Estimates for ideal, clean interfaces

We ran ML-r²SCAN+rVV10 on δ-NbN (100)/ScAl3 (100) and found that its separation work is 1.84 J/m^2.
When Ba2PdF6 (100)/TmOI (001) is calculated with ML-r²SCAN+rVV10, the separation work is 0.17 J/m^2.
We ran ML-r²SCAN+rVV10 on TlAgTe (101)/Cu2ZnSiS4 (110) and found that its separation work is 0.39 J/m^2.
We ran ML-r²SCAN+rVV10 on TiGa3 (001)/Sc2Se3 (001) (remark: this method failed a lab check: work of separation) and found that its separation work is 1.28 J/m^2.
We ran ML-r²SCAN+rVV10 on CaAg (010)/RbLuSe2 (10-14) (remark: this method failed a lab check: work of separation) and found that its separation work is 0.86 J/m^2.
When P42/mnm TiO2(110) on F-43m HoNiSb(110) is calculated with ML-r²SCAN+rVV10, the separation work is 1.54 J/m^2.
When I41/amd Sn(110) on Pnma Bi2S3(100) is calculated with ML-r²SCAN+rVV10 (remark: this method failed a lab check: work of separation), the separation work is 0.41 J/m^2.
We ran ML-r²SCAN+rVV10 on P42/mnm TaO2(100) on I4/mcm Ba3SiO5(110) (remark: this method failed a lab check: work of separation) and found that its separation work is 1.92 J/m^2.
We ran ML-r²SCAN+rVV10 on Al(111) on ReB2(11−20) (rhenium diboride structure) (remark: this method has passed no lab check, and failed one on pairs that react) and found that its ideal work of separation (W_sep) is 3.65 J/m^2.
We ran ML-r²SCAN+rVV10 on the Ir (001)/Mg-ended MgB2 (0001) (aluminium diboride type) interface (remark: this method has passed no lab check, and failed one on pairs that react) and found that its ideal work of separation (W_sep) is 4.55 J/m^2.
We ran ML-r²SCAN+rVV10 on Si (100)/SnS (100) and found that its separation work is 0.84 J/m^2.
When K2S3 (100)/RbHoO2 (10-14) is calculated with ML-r²SCAN+rVV10, the separation work is 0.4 J/m^2.
We ran ML-r²SCAN+rVV10 on F-43m ZnS(110) on R-3m Bi2GeTe4(0001) and found that its separation work is 0.26 J/m^2.
We ran ML-r²SCAN+rVV10 on CuSe2 (101)/VB (010) and found that its separation work is 3.88 J/m^2.
When ZrSi2 (021)/CeO2 (110) is calculated with ML-r²SCAN+rVV10 (remark: this method failed a lab check: work of separation), the separation work is 1.35 J/m^2.
When Mo3B2 (201)/CuGaSe2 (101) is calculated with ML-r²SCAN+rVV10 (remark: this method failed a lab check: work of separation), the separation work is 2.01 J/m^2.
We ran ML-r²SCAN+rVV10 on Mo3Te4 (01-12)/Pt2Ge (10-11) and found that its separation work is 1.22 J/m^2.
When Al (100)/MoB2 (10-14) is calculated with ML-r²SCAN+rVV10, the separation work is 2.78 J/m^2.
We ran ML-r²SCAN+rVV10 on P6/mmm LaGa2(0001) on Ibam SiS2(100) (remark: this method failed a lab check: work of separation) and found that its separation work is 1.64 J/m^2.
When AlP (100)/Ba2NF (10-14) is calculated with ML-r²SCAN+rVV10, the separation work is 1.79 J/m^2.
We ran ML-r²SCAN+rVV10 on Tl (0001)/Pb3O4 (110) (remark: this method failed a lab check: work of separation) and found that its separation work is 0.65 J/m^2.
When Pm-3m LaPb3(110) on Pn-3m SiC2N4(100) is calculated with ML-r²SCAN+rVV10 (remark: this method failed a lab check: work of separation), the separation work is 1.3 J/m^2.
When Au (110)/Ni2Si (001) is calculated with ML-r²SCAN+rVV10, the separation work is 2.93 J/m^2.
We ran ML-r²SCAN+rVV10 on Pbam Ru5Si3(100) on P63/mmc Ru(0001) and found that its separation work is 4.88 J/m^2.